Neural-network predictions for materials that may not exist

TmZrSb [I4/mmm] by ML-r2SCAN meta-GGA -> Young's modulus E 112 GPa
hexagonal SrV4SiPdPt2N2 [No. 189] by ML-r2SCAN meta-GGA -> Young's modulus E 208 GPa
monoclinic BeSi2As2 [No. 6] by ML-r2SCAN meta-GGA -> Young's modulus E 142 GPa
tetragonal IrZn3Te5 [No. 82] by ML-r²SCAN+rVV10 -> Young's modulus E 49.4 GPa
cubic Mn3AuN [No. 221] by ML-r2SCAN meta-GGA -> Young's modulus E 227 GPa
hexagonal Ta4SnC2Sb [No. 187] by ML-r2SCAN meta-GGA -> Young's modulus E 216 GPa
hexagonal CrOsAs [No. 189] by ML-r2SCAN meta-GGA -> Young's modulus E 237 GPa
VPdSi [P-62m] by ML-r2SCAN meta-GGA -> Young's modulus E 208 GPa
CaMn [P63/mmc] by ML-r2SCAN meta-GGA -> Young's modulus E 37.4 GPa
Ta6Mn3Re3W16 [I-4m2] by ML-r2SCAN meta-GGA -> Young's modulus E 352 GPa
Au2InPt2 [P63/mmc] by ML-r2SCAN meta-GGA -> Young's modulus E 97 GPa
triclinic Ba2LiTlS4 [No. 2] by ML-r2SCAN meta-GGA -> Young's modulus E 46.8 GPa